Machine-learning estimates, not calculations

## wurtzite GaN, Ti interstitial in charge state +1
ML-HSE06 results
hopping barrier for long-range diffusion: 1.83 eV

## BN [P63/mmc], interstitial Cu diffusion, hexagonal, charge +2
ML-HSE06 results
migration enthalpy: 0.28 eV